Formula & Symmetry & Case & Theory & Result \\
\hline
Ca3Mg7Co4 & C2/m & (111) surface & ML-r²SCAN & r2SCAN-calculated adsorption energy E_ads for NH₃ -0.77 eV \\
FeO & P6̄2m & (101̄1) surface plane & ML-r²SCAN & r2SCAN-calculated adsorption energy E_ads for CO -1.15 eV \\
Sc₆UAl₂Ga₂O₁₈ & P6₃/mmc & (112̄0) surface plane & an ML model of the study of adsorption in HSE06+D4 (starting from r2SCAN's structures) & energy of adsorption of hydrogen from D4-corrected HSE06 -1.13 eV \\
PrRu₂Ge₂ & Fddd & (111) surface plane & ML-RPBE & DFT-RPBE adsorption energy E_ads of H -0.65 eV \\
ZrWC₂ & R3̄m & (101̄4) surface plane & ML-RPBE & DFT-RPBE adsorption energy E_ads of H -0.04 eV \\
CoIr₂Zn₉ & I4/mmm & (1112) surface plane & ML-RPBE & DFT-RPBE adsorption energy E_ads of O 0.38 eV \\
CeHfIr₂CN₂ & C2/m & (100) surface plane & ML-RPBE & DFT-RPBE adsorption energy E_ads of O -0.19 eV \\
IrZnSc & Cmce & (111) surface plane & an ML model of the study of adsorption in HSE06+D4 (starting from r2SCAN's structures) & ΔE_ads(CO) at the HSE06-D4 level -2.29 eV \\
Ba₂ZnGa₂ & Immm & (012) surface plane & ML-RPBE & RPBE E_ad(CH₃) 0.59 eV \\
TlFe(AlO₃)₂ & R3̄ & (101̄4) surface plane & ML-RPBE & DFT-RPBE adsorption energy E_ads of H -1.50 eV \\
CuInTiSe₂S & Cmcm & (130) surface plane & an ML model of the study of adsorption in HSE06+D4 (starting from r2SCAN's structures) & energy of adsorption of sulfur from D4-corrected HSE06 0.08 eV \\
La₂TlPt & Fm3̄m & (110) surface plane & ML-RPBE & DFT-RPBE adsorption energy E_ads of H -0.45 eV \\